Machine-learning estimates, not calculations

the cubic HfW2(111)/full-Heusler Co2FeAl(111) interface was studied in surrogate r2SCAN+rVV10, where its work of separation equals 4.85 J/m^2. Within surrogate r2SCAN+rVV10, the orthorhombic PdS2(001)/monoclinic ZrO2(111) interface is found to have a work of separation of 0.4 J/m^2. the corundum-type Cr2O3(01-12)/orthorhombic Li2PdO2(011) interface was studied in surrogate r2SCAN+rVV10, where its work of separation equals 1.24 J/m^2. Within surrogate r2SCAN+rVV10, the cubic ScS(100)/orthorhombic ZrGeTe4(010) interface (remark: this method failed a lab check: work of separation) is found to have a work of separation of 0.55 J/m^2. the YPO4(100) (zircon structure)/Rh(111) interface was studied in surrogate r2SCAN+rVV10 (remark: this method failed a lab check: a work of adhesion's change between two substrates), where its work of separation equals 0.9 J/m^2. the monoclinic AlNbO4(20-1)/monoclinic BiO2(100) interface was studied in surrogate r2SCAN+rVV10, where its work of separation equals 1.13 J/m^2. the tetragonal Mo3B2(100)/hexagonal Zr(10-11) interface was studied in surrogate r2SCAN+rVV10, where its work of separation equals 5.22 J/m^2. Im-3m Na(110) on Fm-3m PbS(100) was studied in surrogate r2SCAN+rVV10 (remark: this method failed a lab check: work of separation), where its work of separation equals 0.58 J/m^2. the face-centered cubic Ag(110)/tetragonal PtS(112) interface was studied in surrogate r2SCAN+rVV10 (remark: this method failed a lab check: work of separation), where its work of separation equals 1.62 J/m^2. the tetragonal Nb4N5(001)/β-Co(100) interface was studied in surrogate r2SCAN+rVV10, where its work of separation equals 2.69 J/m^2. the ZrO2-terminated BaZrO3(001) (cubic perovskite structure)/Pt3Sn(111) interface was studied in surrogate r2SCAN+rVV10 (remark: this method failed a lab check: a work of adhesion's change between two substrates), where its work of separation equals 1.14 J/m^2. the Fe2P-type Pd2Si(10-10)/monoclinic ScNbO4(11-1) interface was studied in surrogate r2SCAN+rVV10 (remark: this method failed a lab check: work of separation), where its work of separation equals 1.39 J/m^2. Within surrogate r2SCAN+rVV10, Pm-3m YPd3(110) on Fm-3m HfB12(110) is found to have a work of separation of 4.1 J/m^2. Within surrogate r2SCAN+rVV10, the TaN(10-11) [P-62m]/cubic AlP(110) interface (remark: this method failed a lab check: work of separation) is found to have a work of separation of 2.12 J/m^2. Within surrogate r2SCAN+rVV10, the hexagonal NbSi2(10-10)/cubic CaF2(110) interface (remark: this method failed a lab check: work of separation) is found to have a work of separation of 0.97 J/m^2. the tetragonal CoPt(001)/tetragonal Ta4N5(001) interface was studied in surrogate r2SCAN+rVV10, where its work of separation equals 3.07 J/m^2. the Ni2Si(101) (Co2Si structure)/Os(0001) interface was studied in surrogate r2SCAN+rVV10 (remark: this method has passed no lab check, and failed one on pairs that react), where its work of separation equals 4.79 J/m^2. Within surrogate r2SCAN+rVV10, the tetragonal AuI(001)/rhombohedral Al2O3(0001) interface is found to have a work of separation of 0.39 J/m^2. Pm-3m YZn(110) on P4/nmm LaCuOSe(100) was studied in surrogate r2SCAN+rVV10 (remark: this method failed a lab check: work of separation), where its work of separation equals 1.68 J/m^2. the orthorhombic ZrTe5(010)/rhombohedral La2GeI2(0001) interface was studied in surrogate r2SCAN+rVV10 (remark: this method failed a lab check: work of separation), where its work of separation equals 0.19 J/m^2. Within surrogate r2SCAN+rVV10, the cubic Ir(111)/orthorhombic RuGa2(111) interface (remark: this method failed a lab check: work of separation) is found to have a work of separation of 3.67 J/m^2. Within surrogate r2SCAN+rVV10, the cubic CuI(100)/orthorhombic Bi2TeO6(110) interface is found to have a work of separation of 0.62 J/m^2. Within surrogate r2SCAN+rVV10, the hexagonal Hf5Si3(10-10)/cubic CaS(100) interface (remark: this method failed a lab check: work of separation) is found to have a work of separation of 1.37 J/m^2. the β-Mn-type Mo3Al2C(110)/cubic CeO2(110) interface was studied in surrogate r2SCAN+rVV10 (remark: this method failed a lab check: work of separation), where its work of separation equals 2.25 J/m^2.